Rough figures, taken from calculations and perturbed at random.

According to approximate r2SCAN with HSE06 band edges, the hole barrier for Sc₃In/Si(111) (remark: this method failed its lab check) equals 0.90 eV.
The segregation energy (from the interior of Si) that approximate r²SCAN assigns to the Si₀.₇₅Ge₀.₂₅/Si(110) heterojunction with C on an interfacial Ge or Si site (1.19×10¹⁴ per cm²) (remark: the alloy is an ordered stand-in) is about -0.1 eV.
With approximate HSE06, the partition energy (inside Ge less inside Si0.25Ge0.75) for Ga substituting for Ge or Si at the interface of Ge grown on Si₀.₂₅Ge₀.₇₅(001) (1.59×10¹⁴ per cm²) (remark: the alloy is an ordered stand-in) is about -0.06 eV.
Approximate r²SCAN lowest energy found relative to the nearest pair (charge -3, 4.54 Å apart) for In on Hf's site next to Mg on Hf's site in monoclinic HfO2 (P21/c): about -0.2 eV.
Going by approximate HSE06, the binding energy (positive if they attract) (Si_C(0) + O_i(-2) → Si_C–O_i(-2)) for the complex formed by antisite Si on the C sublattice and an interstitial O atom (Si_C–Oᵢ) in 4H-SiC should be about 0.31 eV.
We report the approximate r²SCAN conduction band offset (GaP less Si) for the GaP/Si(001) interface as 0.22 eV.
